Machine-learning estimates, not calculations

copper(111) [Fm-3m]/magnesium germanium phosphide (101) [I-42d] was studied in surrogate r2SCAN+rVV10 (remark: this method failed a lab check: work of separation), where its work of separation W_sep equals 1.7 J/m^2.
Within surrogate r2SCAN+rVV10, ruthenium(10-10) [P6_3/mmc]/ErMg(100) [Pm-3m] is found to have a work of separation W_sep of 4.1 J/m^2.
Within surrogate r2SCAN+rVV10, LiGa(110) [Fd-3m]/thulium(0001) [P6_3/mmc] is found to have a work of separation W_sep of 2.2 J/m^2.
aluminum antimonide (111)B [F-43m]/indium phosphide (111)B [F-43m] was studied in surrogate r2SCAN+rVV10, where its work of separation W_sep equals 1.5 J/m^2.
P63/mcm Hf5Si3(0001) on R-3m GaGeTe(0001) was studied in surrogate r2SCAN+rVV10 (remark: this method failed a lab check: work of separation), where its work of separation W_sep equals 1.8 J/m^2.
Within surrogate r2SCAN+rVV10, Pd3S(001) [Cmcm]/Ru2B3(10-12) [P6_3/mmc] is found to have a work of separation W_sep of 3.3 J/m^2.
Within surrogate r2SCAN+rVV10, zirconium(0001) [P6_3/mmc]/Nb2B3(010) [Cmcm] is found to have a work of separation W_sep of 4.2 J/m^2.
Within surrogate r2SCAN+rVV10, tantalum dioxide (110) [P4_2/mnm]/pentaniobium trisilicide (110) [I4/mcm] is found to have a work of separation W_sep of 2.4 J/m^2.
HfRu(100) [Pm-3m]/TiW(100) [Fd-3m] [bcc (100)] was studied in surrogate r2SCAN+rVV10, where its work of separation W_sep equals 7 J/m^2.
lanthanum scandate (100) [Pnma]/calcium stannate (001) [Pnma] was studied in surrogate r2SCAN+rVV10, where its work of separation W_sep equals 2.9 J/m^2.
Within surrogate r2SCAN+rVV10, yttrium monoselenide (100) [Fm-3m]/lead(111) [Fm-3m] is found to have a work of separation W_sep of 0.8 J/m^2.
P4/mbm Ta3B2(110) on Fddd TiGe2(001) was studied in surrogate r2SCAN+rVV10, where its work of separation W_sep equals 4.3 J/m^2.